Neural-network predictions for known or invented materials (not calculations):

- La12Bi3TaO28 [C2/m], (001) face, from the bulk band edges: ML-DFT-HSE06 IP 6.4 eV
- Sn7PbO16 [Immm], (010) face, from the bulk band edges: ML-DFT-HSE06 IP 9.0 eV
- Cu6I5Br [Cm], (100) face, from the bulk band edges: ML-DFT-HSE06 IP 5.7 eV
- ScHfPS2 [P3m1], (01-13) face, from the bulk band edges: ML-DFT-HSE06 IP 5.8 eV
- Ca2Zn2B6O13 [P-1], (001) face, from the bulk band edges: ML-DFT-r2SCAN IP 7.0 eV
- C6H11I3N2 [P-1], (-111) face, from the bulk band edges: ML-DFT-HSE06 IP 5.8 eV
- C20H26O16Zn2 [P-1], (110) surface, from the bulk band edges: ML-r²SCAN+rVV10 IP 6.1 eV
- C30H22Fe2N4O4 [P-1], (001) surface, from the bulk band edges: ML-DFT-HSE06 IP 5.5 eV
- TaScTiO6 [P-31c], (0001) face, from the bulk band edges: ML-DFT-HSE06 IP 9.3 eV
- C13H13N3O [Pc], (010) face, from the bulk band edges: ML-DFT-r2SCAN IP 5.2 eV
- CdTi3O7 [P2_1/m], (101) face, from the bulk band edges: ML-DFT-r2SCAN IP 7.3 eV
- SrLaAgSeS2 [Cmcm], (010) surface, from the bulk band edges: ML-r²SCAN+rVV10 IP 3.8 eV